Properties predicted by machine learning for materials that may not exist (not calculations).

[ML-r2SCAN+rVV10] aluminum selenide (Al2Se3) (space group Pnma), (100) face: VBM depth below vacuum = 6.2 eV
[ML-r2SCAN+rVV10] Ag2SiS3 (space group P-1), (101) face: VBM depth below vacuum = 5.8 eV
[ML-r2SCAN+rVV10] Ra2AcBiO6 (space group R-3), (01-12) face: VBM depth below vacuum = 4.1 eV
[ML-r²SCAN] MgLaCrMoO6 (space group P-1), (11-1) surface: VBM depth below vacuum = 4.0 eV
[ML-r²SCAN] Be7C2N2 (space group C2), (110) face: VBM depth below vacuum = 4.2 eV
[ML-r2SCAN+rVV10] SrHfCl6 (space group P-31c), (0001) face: VBM depth below vacuum = 8.5 eV
[ML-r²SCAN] GaRuO4 (space group Pnc2), (100) surface: VBM depth below vacuum = 6.8 eV
[ML-r²SCAN] RbInO2 (space group Pna21), (110) face: VBM depth below vacuum = 3.5 eV
[ML-r²SCAN] LiSn2N3 (space group Cmc21), (110) face: VBM depth below vacuum = 5.5 eV
[ML-r2SCAN+rVV10] Zn2TeS (space group I4/mmm), (103) face: VBM depth below vacuum = 5.5 eV
[ML-GGA-PBEsol] magnesium metasilicate (MgSiO3) (space group C2/m), (100) face: VBM depth below vacuum = 7.0 eV
[ML-r²SCAN] MgGa2GeO6 (space group P21/c), (10-1) surface: VBM depth below vacuum = 7.2 eV
[ML-r²SCAN] AmS2O9 (space group P-1), (001) face: VBM depth below vacuum = 8.8 eV
[ML-r2SCAN+rVV10] La2Mg2Te5 (space group C2/m), (111) face: VBM depth below vacuum = 5.2 eV
[ML-r2SCAN+rVV10] Ba3Al2As4 (space group Pnma), (102) face: VBM depth below vacuum = 3.3 eV
[ML-r²SCAN] InAl3P4 (space group I-42m), (100) face: VBM depth below vacuum = 5.8 eV